Cu2HgSiTe2S2 [C2], Ni interstitial defect by an ML model of the study of a defect (r2SCAN, against HSE06's band edges) (remark: further charges may be stable) => energy of formation of the defect with the Fermi energy at the gap centre, in the growth limit that favours it 1.58 eV
Y2TeO6 [P42/mnm], (110) face by ML-r²SCAN => IP 6.70 eV
Mg4PtLi2Pd3HCl [R3m] by ML-r²SCAN => predicted energy band gap 0.00 eV
W2Os4Fe8Si4Bi5 [Cmmm], (100) face by ML-r²SCAN => work function 4.16 eV
molybdenum (110)/β-silicon nitride-type silicon nitride (0001) interface by ML-r2SCAN+rVV10 with HSE06 band edges => electron barrier height 3.61 eV
HgCaCdP2 [Cmc21] by ML-r2SCAN+rVV10 => predicted energy band gap 0.68 eV
lanthanum nitride (100)/germanium (111) stack by ML-r2SCAN+rVV10 (remark: this method failed a lab check) => ideal work of separation 1.44 J m-2
Y5MnGaSi2Se13 [P63], 300 K by ML-r2SCAN+rVV10 => κ_L (isotopically pure) 1.01 W/m·K
SbAg2GaTe4 [I-4] by ML-r²SCAN => B_0 39.6 GPa
NiSeO4 (nickel selenate) [Cmcm], (112) face by ML-r2SCAN+U+rVV10 => IP 8.03 eV
monolayer SnS on NiAl(110) by ML-r2SCAN+rVV10 with HSE06 band edges (remark: this method failed a lab check) => electron barrier height 0.99 eV
K3NdSc2Si7 [P42/n] by ML-r²SCAN => B_0 41.6 GPa
a-HfSiO4 covered by crystalline Ru3Ni by ML-r²SCAN (remark: a learned potential made the glass) => work of adhesion W_ad for rigid separation 0.94 J m-2
amorphous Si0.47Al0.39B0.14O0.78N0.64 by ML-r2SCAN+rVV10 (remark: a learned potential made the glass) => Young's modulus of elasticity 157 GPa
Ge2Si [P-62m] by ML-HSE => predicted energy band gap 0.92 eV
Pr(C2O4)F·4H2O [C2/c] by ML-r2SCAN+rVV10 => formation energy -1.56 eV per atom
MgPd (110)/copper (110) stack, lattice match 3 by ML-r2SCAN+rVV10 (remark: this method failed a lab check) => ideal work of separation 2.73 J m-2
Tl2PbCl8 [C2/m] by ML-r2SCAN+rVV10 => formation energy -1.04 eV per atom
scheelite-type calcium selenate, F substitutional on O by ML-r2SCAN with HSE06 band edges (remark: further charges may be stable) => charge-state transition level (0/−1) referenced to the VBM 2.87 eV
a-SiO2/a-HfO2 interface with Zr–V oxide interlayer (cation ratio 75:25) by ML-r²SCAN (remark: a learned potential made the glass; this method failed a lab check; the HfO2 is largely crystalline) => V_t shift -0.144 V
ZrFeSi11 [C2/m] by ML-r²SCAN => predicted energy band gap 0.00 eV
SrMgIn6 [Amm2], (120) surface by ML-r²SCAN => γ_surf 0.49 J m-2
Mg2CdBeS4 [I-4], (121) face, from the bulk band edges by ML-r²SCAN => IP 6.68 eV
La0.5Bi0.5Al0.75Sc0.25O3/Pb0.5Sr0.5TiO3 (substrate: NdGaO3(001)) by an ML model of a dielectric-dependent hybrid + spin-orbit coupling (remark: this method failed a lab check) => CBO (Sr0.5Pb0.5TiO3 relative to La0.5Bi0.5Al0.75Sc0.25O3) -0.95 eV
Fm-3m Au(110) on P42/m PdS(101) by ML-r2SCAN+rVV10 (remark: this method failed a lab check) => ideal work of separation 1.73 J m-2
Mn2GaSn [P-6m2] by ML-r²SCAN => G-modulus 42.9 GPa
platinum disulfide monolayer on a copper (110) electrode by ML-r2SCAN+rVV10 => work of adhesion W_adh for rigid separation 1.43 J m-2
β-In0.5Al0.5GaO3/β-AlGaO3 (substrate: β-In0.5Ga1.5O3(010)) by an ML model of a dielectric-dependent hybrid + spin-orbit coupling (remark: this method failed a lab check) => CBO (β-AlGaO3 relative to β-Al0.5In0.5GaO3) 0.92 eV
Tl(0001) on Mg-ended KMgF3(001) (cubic perovskite structure) by ML-r2SCAN+rVV10 (remark: this method failed a lab check) => ideal work of separation 0.34 J m-2
dysprosium/zinc oxide (000-1) contact by ML-r²SCAN => interfacial energy -7.10 J m-2
CaMnTi(PO4)3 [Cc] by ML-r2SCAN+U => B_0 120 GPa
Hf3Te [Pm-3n] by ML-r²SCAN => average linear thermal expansion coefficient at 300 K 9.1 10⁻⁶/K